Q: What does ML-r2SCAN meta-GGA give for lutetium tantalum selenide (Lu3TaSe7) (P1)?
A: The bulk modulus is 38.9 GPa.

Q: What does ML-r2SCAN on a learned potential's paths give for S migration by the vacancy mechanism in TbSiS (Pnma) (path: the easiest)?
A: The migration barrier is 1.60 eV.

Q: What does ML-r2SCAN with hybrid band edges give for amorphous Zr0.6Hf0.4O1.22N0.52 on 4H-SiC (remark: a learned potential made the glass; this method failed a lab check)?
A: The electron barrier is -0.20 eV.

Task: estimate the ML model of a dielectric-dependent hybrid + SOC result for the SrxPb1−xHfO3 (x = 0.5)/BaxPb1−xHfO3 (x = 0.5) interface on KTa0.25Nb0.75O3(001) (remark: this method failed a lab check).
Answer: hole barrier from the first layer into the second 0.29 eV

Task: estimate the ML-r2SCAN+rVV10 result for calcium indium phosphide (CaIn2P2) (R-3m).
Answer: shear modulus 40.1 GPa

Task: estimate the ML-r2SCAN+rVV10 result for amorphous Ti78Nb22 oxide (remark: a learned potential made the glass).
Answer: formation energy -3.19 eV/atom

Task: estimate the ML-r2SCAN with HSE06's shift result for amorphous Al0.71Hf0.29O1.525N0.08 (remark: a learned potential made the glass; this method failed a lab check).
Answer: predicted Tauc gap 5.28 eV

Task: estimate the ML-r2SCAN+rVV10 result for rubidium fluoride (RbF) (Fm-3m) (remark: without LO-TO splitting).
Answer: highest zone-center phonon frequency 156 cm⁻¹

Task: estimate the ML-r2SCAN+rVV10 result for K2SrPtO4 (P2/m).
Answer: shear modulus 41.5 GPa

Task: estimate the ML-r2SCAN meta-GGA result for a (1 0 1)-oriented ZnIn3Co9AsS surface (Cm).
Answer: surface energy 1.13 J/m²

Task: estimate the ML-r2SCAN meta-GGA result for the (10-13) face of magnesium vanadium oxide (Mg3VO4) (P63/mmc).
Answer: ionization potential 2.67 eV

Task: estimate the ML-r2SCAN+rVV10 with HSE06 band edges result for 1L-ZrSe3/Pt(111) (remark: this method failed a lab check).
Answer: electron barrier 0.33 eV